Estimated by a model fitted to DFT

Crystal  Theory  Remark  Work per unit area to separate the interface into two free surfaces [J m-2]
film of tetragonal TaO2(110) on orthorhombic Ag2SiO3(010)  ML-r2SCAN+rVV10  this method failed a lab check: work of separation  1.66
film of hexagonal Ti2AlC(0001) on orthorhombic SrH2(011)  ML-r2SCAN+rVV10  this method failed a lab check: work of separation  1.97
film of trigonal ZrTe2(0001) on rhombohedral KErTe2(0001)  ML-r2SCAN+rVV10  this method failed a lab check: work of separation  0.28
film of B2 LiTl(100) on rutile-type IrO2(101)  ML-r2SCAN+rVV10  -  3.05
film of cubic Laves phase HfMo2(110) on C11b TaNi2(001)  ML-r2SCAN+rVV10  -  4.73
Fm-3m Ir(110) on Pnma Sb2S3(100)  ML-r2SCAN+rVV10  this method failed a lab check: work of separation  2.55
film of trigonal SiTe2(0001) on monoclinic Cu2GeSe3(010)  ML-r2SCAN+rVV10  this method failed a lab check: work of separation  0.29
Pm-3m PaIr3(110) on Pnma LaInO3(001)  ML-r2SCAN+rVV10  this method failed a lab check: work of separation  3.01
Fm-3m ScSb(100) on I4/mmm Ca4Sb2O(001)  ML-r2SCAN+rVV10  this method failed a lab check: work of separation  0.54
film of orthorhombic Mo2C(101) on orthorhombic SrGd2O4(100)  ML-r2SCAN+rVV10  this method failed a lab check: work of separation  1.55
Pm-3m ZrRu(111) on F-43m AlAs(110)  ML-r2SCAN+rVV10  this method failed a lab check: work of separation  2.72
film of tetragonal TiAlN2(001) [rock salt (100)] on trigonal CaCd2P2(0001)  ML-r2SCAN+rVV10  this method failed a lab check: work of separation  1
film of orthorhombic ZnSb(001) on monoclinic ZrO2(111)  ML-r2SCAN+rVV10  -  0.54
film of fluorite-type DyH2(110) on orthorhombic PdSi(111)  ML-r2SCAN+rVV10  -  2.09
film of cubic Pd3Sn(111) on cubic SrCl2(111)  ML-r2SCAN+rVV10  this method failed a lab check: work of separation  0.46
film of face-centered cubic Au(100) on cubic ZnSe(110)  ML-r2SCAN+rVV10  this method failed a lab check: work of separation  0.93
P63/mmc NbSe2(0001) on Cmcm TaB(010)  ML-r2SCAN+rVV10  -  2.81
film of hexagonal LaSeF(10-10) on cubic ZnGa2O4(100)  ML-r2SCAN+rVV10  -  1.57
film of tetragonal Pt2Si(101) on trigonal CaZn2As2(10-11)  ML-r2SCAN+rVV10  this method failed a lab check: work of separation  1.42
film of β-Co(100) on orthorhombic CaCl2(110)  ML-r2SCAN+rVV10  this method failed a lab check: work of separation  0.55
film of tetragonal NbTe4(100) on β-Co(111)  ML-r2SCAN+rVV10  -  1.51
film of cubic Laves phase MgCu2(111) on tetragonal SrGa4(103)  ML-r2SCAN+rVV10  -  2.2
film of hexagonal Nb3Se4(10-10) on cubic CsBr(110)  ML-r2SCAN+rVV10  this method failed a lab check: work of separation  0.7
Pm-3m SrMg(100) on I-42d MgGeP2(001)  ML-r2SCAN+rVV10  this method failed a lab check: work of separation  2.57